Learned estimates of DFT results for real and hypothetical materials.

Q: What does ML-r2SCAN give for the Pt2Si/4H-SiC(000-1) interface?
A: The interface energy is 1.3 J/m².

Task: estimate the ML-r2SCAN result for the CuSe2/SiGe(110) interface.
Answer: interface energy 0.2 J/m²

Task: estimate the ML-r2SCAN result for a neutral Pd monovacancy in Mg2Pd5P2 in P4/mmm (Pd-rich).
Answer: formation energy 1.1 eV

Task: estimate the ML-r²SCANh result for RaGe2O5 in Cmce.
Answer: static dielectric constant 13

Q: What does ML-r²SCAN+rVV10 give for Pt(001) on Si2N2O(110) (sinoite structure) (remark: this method failed a lab check)?
A: The work of separation is 2.1 J/m².

Task: estimate the ML model of a learned potential result for non-crystalline silicon scandium oxynitride (Sc/(Si+Sc) = 0.28, N/(N+O) = 0.09).
Answer: density 2.6 g/cm³

Task: estimate the ML-r²SCAN+rVV10 with HSE06 band edges result for monolayer GeSe on Re(0001) (remark: this method failed a lab check).
Answer: electron barrier 0.9 eV

Q: What does ML-r²SCAN+rVV10 give for SrMgZnSbAs in Cmc21 (at 300 K)?
A: The isotopically pure lattice thermal conductivity is 2.2 W/(m K).

Task: estimate the ML-r2SCAN result for LiPtIr2 in Imm2.
Answer: bulk modulus 242 GPa

Q: What does ML-HSE06 with spin–orbit coupling give for the GaAs/Si0.5Ge0.40625Sn0.09375 heterojunction on a (001) GaAs substrate (remark: this method failed a lab check)?
A: The electron barrier from the first layer into the second is -0.1 eV.

Q: What does ML-r2SCAN give for Li6LaAs3 in C2/c?
A: The electronic permittivity is 9.

Q: What does ML-optB86b-vdW give for SnSe3 in P21/m?
A: The formation energy is -0.2 eV per atom.

Q: What does ML-r²SCAN+rVV10 give for ordered ZnSn0.5Ge0.5S2 in Pmn21?
A: The hole mass is 0.7 m_e.

Q: What does ML-r2SCAN give for Sc3Ge2BiTe8 in C2/m?
A: The electronic permittivity is 16.

Q: What does ML-HSE06 give for In4Bi in C2/m?
A: The estimated band gap is 0.0 eV.

Q: What does ML-r²SCAN with hybrid band edges give for 1L MoS2 with an a-SiO1.71N0.19 overlayer (remark: a learned potential made the glass; this method failed a lab check)?
A: The electron barrier is 3.0 eV.

Task: estimate the ML-DD-r²SCANH with spin-orbit coupling result for C12H13B2N in P-1.
Answer: estimated band gap 5.1 eV

Task: estimate the ML-r2SCAN result for non-crystalline Zn0.43Ga0.33Mg0.24O1.16 (remark: a learned potential made the glass).
Answer: static dielectric constant 11

Q: What does ML-r2SCAN give for RbY2CuS4 in Cmcm?
A: The static dielectric constant is 13.

Q: What does ML-r²SCAN+rVV10 give for the Ti2AlC(0001)/Ni2B(110) interface, fit 3 (remark: this method failed a lab check)?
A: The work of separation is 5.1 J/m².

Q: What does ML-r2SCAN give for La3Y2Mn11Tl2As6 in Pm?
A: The estimated band gap is 0.0 eV.

Task: estimate the ML-r2SCAN result for the VAl(221) surface in Cmmm.
Answer: surface energy 1.9 J/m²

Q: What does ML-r2SCAN give for CsHgSn in P4/nmm?
A: The phonon-limited resistivity at 300 K is 75 μΩ cm.

Q: What does ML-r²SCAN and HSE06 give for CaMn2As2 in I4/mmm?
A: The electronic permittivity is 11.

Q: What does ML-r2SCAN give for ZnSeO4 in Pnma?
A: The hole mass is 2.5 m_e.

Task: estimate the ML-r2SCAN result for a neutral Zn monovacancy in ordered ZnS0.5Se0.5 in R3m (Zn-rich).
Answer: formation energy 3.9 eV

Task: estimate the ML-r2SCAN result for the IZnCo2(100) surface in Fm-3m.
Answer: surface energy 0.1 J/m²

Q: What does ML-HSE06 with spin–orbit coupling give for In0.125Al0.625Ga0.25N/In0.0625Al0.375Ga0.5625N on GaN(0001) (remark: this method failed a lab check)?
A: The electron barrier from the first layer into the second is -0.1 eV.

Task: estimate the ML-r²SCAN+rVV10 result for La2AgAuAs2 in P-6m2.
Answer: bulk modulus 86 GPa

Q: What does ML-r2SCAN give for Ba2TiS4 in Pnma?
A: The electron effective mass is 1.3 electron masses.

Task: estimate the ML-r2SCAN result for SrLi4Lu4Cd3Se12 in Cmcm.
Answer: electronic permittivity by r2SCAN 6.0

Q: What does ML-r2SCAN give for Zr4PdGa in I422?
A: The estimated band gap is 0.0 eV.